Approximate values from a learned model:

[ML-r2SCAN+rVV10] CaNa12B6O16 [R3m]: bulk modulus B = 63 GPa